However they are worded, all statements below give machine-learned estimates of the named method's results, not calculations or measurements. Some random noise has been added.

The entry for Ta (110) deposited over Cl at 0.20 monolayer coverage on HfO2 (001) (tetragonal zirconia type) (remark: not checked against measurements) records the estimated DFT-r2SCAN relaxed work of adhesion as 0.56 J/m².
Density functional theory with estimated r2SCAN+rVV10 puts the relaxed work of adhesion for CuAl2-type Ni2B (101) covered first with 12.6 atoms/nm² of Si and then with Ir (111) (remark: this method has passed no lab check, and failed one on pairs that react) at 4.54 J/m².
Estimated r2SCAN+rVV10 | Os (0001) on B-type pentoxide-type Nb2O5 (111) with 7.9e14 atoms/cm² of Zr trapped beneath the film (remark: this method failed a lab check: a work of adhesion's change between two substrates) | work of separation (relaxed, with the impurity staying on whichever surface gives the lower energy) | 3.38 J/m²
Estimated r2SCAN+rVV10 relaxed adhesion energy (work per area to split the interface, minimized over which surface keeps the impurity) for Cu (001) on wurtzite-type ZnO (10-10) with an amount of Cl equivalent to 1/2 ML trapped beneath the film (remark: this method failed a lab check: a work of adhesion's change between two substrates): 0.4 J/m².
Next is an overlayer of Sn (100) on anti-anatase-type Mo2N (100) with a sheet density of 3.0e14 C atoms per cm² at the buried interface (remark: not checked against measurements), where estimated DFT-r2SCAN puts the work of separation after relaxation at 0.9 J/m².
The estimated r2SCAN+rVV10 prediction for the work of adhesion (energy per area to part the interface into relaxed surfaces, leaving the impurity where the energy is lower) of the TiN (001)/Ti-terminated 312 MAX-type Ti3AlC2 (0001) interface after the addition of C at 0.59 monolayer coverage (remark: this method has passed no lab check, and failed one on pairs that react) is about 1.6 J/m².
Question: For Fe (110) on La-terminated X1 oxyorthosilicate-type La2SiO5 (010) with 8.1e14 atoms/cm² of N between them (remark: not checked against measurements), what is the relaxed separation work (lower of the values for leaving the impurity on the film or on the substrate) in estimated DFT-r2SCAN? Answer: about 1.46 J/m².
Within the estimated r2SCAN+rVV10 approximation, the relaxed work of separation (cost per unit area of detaching the film, with the impurity on the more favourable face) for Tl (0001) deposited over a sheet density of 1.3e15 B atoms per cm² on ZrO2 (-111) (baddeleyite type) (remark: this method failed a lab check: a work of adhesion's change between two substrates) takes the value 0.9 J/m².
The work of separation (relaxed separated slabs minus the joined interface, per unit area, with the impurity on its preferred side) that estimated r2SCAN+rVV10 assigns to the Co (0001)/wolframite-type MgWO4 (010) stack with 7.3e14 atoms/cm² of N between the layers (remark: this method failed a lab check: a work of adhesion's change between two substrates) is about 0.5 J/m².
Question: For rutile-type SnO2 (110) coated with Ti (0001), with H at a dose of 9.3e14 cm^-2 at the boundary (remark: not checked against measurements), what is the impurity-modified work of separation in estimated DFT-r2SCAN? Answer: 5.3 J/m².
The estimated r2SCAN+rVV10 data give the relaxed separation energy per unit area for an interface holding a sheet density of 5.7e14 O atoms per cm² between Pb (111) and X1 oxyorthosilicate-type La2SiO5 (100) (remark: this method failed a lab check: a work of adhesion's change between two substrates) as 1.1 J/m².
In the case of Cr (110)/rock salt-type TaC (110) with an amount of C equivalent to 0.57 ML between film and substrate (remark: not checked against measurements), the work of separation (relaxed separated slabs minus the joined interface, per unit area, with the impurity on its preferred side) from estimated DFT-r2SCAN is about 4.4 J/m².
Within estimated DFT-r2SCAN, the work of separation for an overlayer of Co (0001) on wurtzite-type AlN (10-10) with P at a coverage of 0.50 ML at the buried interface (remark: not checked against measurements) comes to 1.2 J/m².
System: the Au (001)/Si-terminated FeSi-type CoSi (111) interface after the addition of 1.1e15 atoms/cm² of Cl (remark: not checked against measurements); functional: estimated DFT-r2SCAN; impurity-modified work of separation: 0.60 J/m².
Applied to an overlayer of V (110) on TiO2 (100) (rutile type) with an amount of Al equivalent to 0.77 ML at the buried interface (remark: this method failed a lab check: a work of adhesion's change between two substrates), estimated r2SCAN+rVV10 gives the interfacial work of separation (both surfaces relaxed, impurity retained by the one that binds it more strongly) as about 1.63 J/m².
